Note: every value here is a machine-learned estimate of the named method's result; none was calculated or measured. Some random noise has been added.

As for Si substituting for Mo as a nearest neighbour of Au occupying one Mo site in single-layer MoSe2, the complex binding energy (sum of the two neutral formation energies minus that of the neutral pair) with ML-estimated HSE06 hybrid DFT comes out at 2.0 eV.
Our ML-estimated HSE06 hybrid DFT estimate of the association energy for neutral defects (energy released on pairing) for a C–Cr defect pair (C_{i}–Cr_{Si}) in zinc-blende SiGe (an ordered alloy) is 2.0 eV.
Entry for silicon replacing nitrogen complexed with niobium at an interstitial site in AlN: ML-estimated HSE06 hybrid DFT binding energy (positive if they attract) (between neutral defects) = 6.09 eV.
In the case of the (Co_i–Ru_i) defect complex in Si, the pairing energy (neutral defects, positive = bound) from ML-estimated HSE06 hybrid DFT is about 1.09 eV.
The ML-estimated HSE06 hybrid DFT pairing energy (neutral defects, energy cost of separating the pair) for Bi on Ge's site next to Mo on Ge's site in diamond-cubic Ge (Fd-3m) is 1.3 eV.
